Every entry in this file is a machine-learned estimate of what the listed functional would return, not a calculated or measured result. Some random noise has been added.

The table lists the ML-predicted r²SCAN minimum segregation energy (interface minus semiconductor interior, at the most favourable site) for the S_Ge substitutional defect at the buried interface of Pt₅Ga₃-covered Ge (001) (remark: an idealized interface) as -1.90 eV.
The ML-predicted r²SCAN value of the bulk-to-interface transfer energy (dopant energy at the best interface site minus that in the semiconductor) for an interface between Re and Ge (110) containing one H atom in an interstitial position (remark: an idealized interface) is about -1.47 eV.
The ML-predicted HSE06 functional places the complex binding energy for neutral defects (positive if bound) for the Se–Ag complex (Se(O)–Ag(i)) in theta-Al2O3 at about -0.6 eV.
Method: ML-predicted r2SCAN+rVV10; property: work of separation (relaxed, with the impurity staying on whichever surface gives the lower energy); structure: Fe (110) bonded to Pt-terminated delafossite-structured PtCoO₂ (0001) with N at a coverage of 1/3 ML in between (remark: this method has passed no lab check, and failed one on pairs that react); value: 4.5 J m-2.
If you need the work of separation (relaxed separated slabs minus the joined interface, per unit area, with the impurity on its preferred side) for a layer of Au (111) on a substrate of Mo-terminated A15-structured Mo₃Si (001) with 1/2 ML of Cl sandwiched between them (remark: this method has passed no lab check, and failed one on pairs that react), ML-predicted r2SCAN+rVV10 gives 0.44 J m-2.
In the ML-predicted HSE06 description of a defect pair of silicon substituting for boron and manganese in an interstitial position in c-BN, the E_bind for neutral defects (energy cost of separating the pair) is about 1.2 eV.
Applied to La on Y's site next to interstitial Pd in cubic Y2O3 (Ia-3), ML-predicted HSE06 gives the pair binding energy (neutral defects, positive if bound) as 1.2 eV.
We report the ML-predicted r²SCAN work of separation for NiAl (110) on ζ-Fe2N-structured Mo₂C (111) with 6.1e14 F atoms per square centimetre trapped beneath the film (remark: not checked against measurements) as 0.60 J m-2.
Evaluating the segregation energy (final minus initial energy as the dopant leaves the semiconductor interior for the best interface site) for substitutional Sb on the Si site sitting between the amorphous La₀.₉Ga₀.₁O₁.₅ film and the SiGe (001) surface (remark: an idealized interface; a learned potential made the glass) with ML-predicted r²SCAN gives -0.2 eV.
Turning to Ta-terminated CuAl2-structured Ta₂B (001) coated with Sc (0001), with B at an areal density of 2.5 nm^-2 at the boundary (remark: this method has passed no lab check, and failed one on pairs that react), the ML-predicted r2SCAN+rVV10 work of separation (relaxed, with the impurity staying on whichever surface gives the lower energy) amounts to 3.91 J m-2.
